Estimates only: a machine-learned model predicted what each named method would give, and no value below is a calculation or measurement. Some random noise has been added.

For the In(101)-on-baddeleyite-type HfO2(-111) interface carrying an amount of nitrogen equivalent to 1/2 ML (remark: not checked against measurements), the relaxed separation energy per unit area expected from ML-r2SCAN is 0.6 J m-2.
For the segregation energy (energy change on moving the dopant from inside the semiconductor to its most stable interface site) for one boron atom in an interstitial position placed at the La-on-Si(001) interface (remark: an idealized interface), the ML-r2SCAN value is -4.2 eV.
The short answer is that the ML-r2SCAN interface segregation energy (lowest-energy interface site minus semiconductor bulk site) for a single antimony atom replacing Si at the interface between LaIr2 and Si(110) (remark: an idealized interface) is about -1.27 eV.
ML-r2SCAN predicts the minimum segregation energy (interface minus semiconductor interior, at the most favourable site) for magnesium substituting for Si placed at the TiCu2Al-on-Si(111) interface (remark: an idealized interface) to be -2.7 eV.
We report the ML-r2SCAN work of adhesion (energy per area to part the interface into relaxed surfaces, leaving the impurity where the energy is lower) for baddeleyite-type ZrO2(111) coated with AgMg(110), with magnesium at 0.60 monolayer coverage at the boundary (remark: not checked against measurements) as 1.1 J m-2.
With the ML-r2SCAN functional, the segregation energy (energy change on moving the dopant from inside the semiconductor to its most stable interface site) for substitutional magnesium located at the Si(110)/PdSn3 boundary (remark: an idealized interface) works out to -2.5 eV.
Based on ML-r2SCAN, the relaxed work of adhesion for Ag(001) deposited over 10.9 atoms of nitrogen per square nanometre on MoSi2(001) (remark: not checked against measurements) is estimated at about 0.7 J m-2.
The ML-HSE06 functional places the binding energy (positive if they attract) (between neutral defects) for the S_i-Sr_Si associate in zircon-type ZrSiO4 at 4.4 eV.
The short answer is that the ML-HSE06 binding energy (neutral defects, positive if bound) for interstitial Mn adjacent to Cu incorporated on the Si sublattice (Mn$_{i}$–Cu$_{Si}$) in 4H-carborundum is about 4.49 eV.
